Compound & Space group & Functional & Result \\
\hline
La₄RhAu₃ & Pmm2 & ML-DFT-r2SCAN & width of the photon-energy range with hyperbolic dispersion 0.000 eV \\
Ta2NbN3 & P-6 & ML-DFT-r2SCAN & compressional wave velocity 7.15 km/s \\